Machine-learning estimates for materials that may not exist (not first-principles results).

ML-HSE06+SOC gives the In0.3125Al0.25Ga0.4375P/Zn0.6875Cd0.3125Se0.25Te0.75 interface on GaAs(001) (remark: this method failed a lab check) a band offset CBM(Zn0.6875Cd0.3125Se0.25Te0.75) − CBM(In0.3125Al0.25Ga0.4375P) of 0.03 eV. ML-HSE06+SOC predicts that In0.4375Ga0.5625As0.5P0.5/AlAs0.9375P0.0625 on InP(001) (remark: this method failed a lab check) has a band offset CBM(AlAs0.9375P0.0625) − CBM(In0.4375Ga0.5625As0.5P0.5) of 0.33 eV. ML-HSE06+SOC predicts that the Hg0.6875Zn0.3125Se/Al0.0625Ga0.9375As0.3125Sb0.6875 interface on GaSb(110) (remark: this method failed a lab check) has a band offset CBM(Al0.0625Ga0.9375As0.3125Sb0.6875) − CBM(Hg0.6875Zn0.3125Se) of 0.81 eV. ML-HSE06+SOC gives In0.3125Ga0.6875As/Al0.875Ga0.125As0.625Sb0.375 on In0.375Ga0.625As(001) (remark: this method failed a lab check) a band offset CBM(Al0.875Ga0.125As0.625Sb0.375) − CBM(In0.3125Ga0.6875As) of 0.76 eV. ML-HSE06+SOC gives the AlAs0.0625Sb0.9375/In0.375Al0.625As0.1875Sb0.8125 interface on GaSb(001) (remark: this method failed a lab check) a band offset CBM(In0.375Al0.625As0.1875Sb0.8125) − CBM(AlAs0.0625Sb0.9375) of -0.11 eV. ML-HSE06+SOC gives the Zn0.125Cd0.875Te/MgSe0.25Te0.75 interface on CdTe(110) (remark: this method failed a lab check) a band offset CBM(MgSe0.25Te0.75) − CBM(Zn0.125Cd0.875Te) of 0.61 eV. ML-HSE06+SOC gives the In0.5625Al0.4375As0.125P0.875/In0.25Al0.75As interface on InP(001) (remark: this method failed a lab check) a band offset CBM(In0.25Al0.75As) − CBM(In0.5625Al0.4375As0.125P0.875) of 0.06 eV. ML-HSE06+SOC predicts that the InP/In0.125Al0.6875Ga0.1875As0.6875Sb0.3125 interface on InP(001) (remark: this method failed a lab check) has a band offset CBM(In0.125Al0.6875Ga0.1875As0.6875Sb0.3125) − CBM(InP) of 0.64 eV. ML-HSE06+SOC gives the In0.3125Al0.6875P/GaAs0.875Sb0.125 interface on GaAs(001) (remark: this method failed a lab check) a band offset CBM(GaAs0.875Sb0.125) − CBM(In0.3125Al0.6875P) of -0.02 eV. ML-HSE06+SOC gives the In0.6875Al0.3125As/In0.9375Ga0.0625As0.375P0.625 interface on InP(001) (remark: this method failed a lab check) a band offset CBM(In0.9375Ga0.0625As0.375P0.625) − CBM(In0.6875Al0.3125As) of -0.15 eV. ML-HSE06+SOC predicts that the Al0.3125Ga0.6875As/Al0.25Ga0.75As0.625Sb0.375 interface on Al0.3125Ga0.6875As(001) (remark: this method failed a lab check) has a band offset CBM(Al0.25Ga0.75As0.625Sb0.375) − CBM(Al0.3125Ga0.6875As) of 0.07 eV. ML-HSE06+SOC gives the Al0.5625Ga0.4375As0.6875Sb0.3125/Al0.1875Ga0.8125As interface on In0.375Ga0.625As(001) (remark: this method failed a lab check) a band offset CBM(Al0.1875Ga0.8125As) − CBM(Al0.5625Ga0.4375As0.6875Sb0.3125) of -0.48 eV. ML-HSE06+SOC predicts that the In0.9375Ga0.0625P/Zn0.6875Mg0.3125Se interface on GaAs(110) (remark: this method failed a lab check) has a band offset CBM(Zn0.6875Mg0.3125Se) − CBM(In0.9375Ga0.0625P) of 0.31 eV. ML-HSE06+SOC predicts that In0.5Al0.4375Ga0.0625As0.875Sb0.125/In0.75Al0.25As on GaAs(001) (remark: this method failed a lab check) has a band offset CBM(In0.75Al0.25As) − CBM(In0.5Al0.4375Ga0.0625As0.875Sb0.125) of -0.26 eV. ML-HSE06+SOC gives the Al0.75Ga0.25As/AlAs0.625P0.375 interface on Ge(110) (remark: this method failed a lab check) a band offset CBM(AlAs0.625P0.375) − CBM(Al0.75Ga0.25As) of -0.24 eV. ML-HSE06+SOC gives In0.125Al0.1875Ga0.6875As/AlP on InP(001) (remark: this method failed a lab check) a band offset CBM(AlP) − CBM(In0.125Al0.1875Ga0.6875As) of -0.06 eV. ML-HSE06+SOC gives the Si0.5Ge0.5/Si0.6875Ge0.3125 interface on InP(001) (remark: this method failed a lab check) a band offset CBM(Si0.6875Ge0.3125) − CBM(Si0.5Ge0.5) of -0.11 eV. ML-HSE06+SOC gives the AlAs/In0.625Al0.1875Ga0.1875As interface on GaAs(110) (remark: this method failed a lab check) a band offset CBM(In0.625Al0.1875Ga0.1875As) − CBM(AlAs) of -0.33 eV. ML-HSE06+SOC gives the Si0.78125Ge0.125Sn0.09375/Si0.5625Ge0.4375 interface on Si0.75Ge0.25(110) (remark: this method failed a lab check) a band offset CBM(Si0.5625Ge0.4375) − CBM(Si0.78125Ge0.125Sn0.09375) of 0.20 eV. ML-HSE06+SOC gives the In0.1875Al0.5Ga0.3125As0.4375Sb0.5625/In0.5Al0.5As0.1875Sb0.8125 interface on InP(001) (remark: this method failed a lab check) a band offset CBM(In0.5Al0.5As0.1875Sb0.8125) − CBM(In0.1875Al0.5Ga0.3125As0.4375Sb0.5625) of -0.09 eV. ML-HSE06+SOC predicts that Zn0.0625Mg0.9375S0.0625Se0.9375/In0.5625Al0.4375P on In0.5625Ga0.4375As(110) (remark: this method failed a lab check) has a band offset CBM(In0.5625Al0.4375P) − CBM(Zn0.0625Mg0.9375S0.0625Se0.9375) of -0.28 eV. ML-HSE06+SOC gives the Al0.875Ga0.125Sb/Al0.625Ga0.375Sb interface on InAs0.625P0.375(001) (remark: this method failed a lab check) a band offset CBM(Al0.625Ga0.375Sb) − CBM(Al0.875Ga0.125Sb) of 0.03 eV. ML-HSE06+SOC gives the In0.6875Al0.3125P/GaSb interface on InP(110) (remark: this method failed a lab check) a band offset CBM(GaSb) − CBM(In0.6875Al0.3125P) of 0.15 eV. ML-HSE06+SOC gives AlAs0.1875P0.5Sb0.3125/In0.125Al0.75Ga0.125P on InP(001) (remark: this method failed a lab check) a band offset CBM(In0.125Al0.75Ga0.125P) − CBM(AlAs0.1875P0.5Sb0.3125) of -0.14 eV.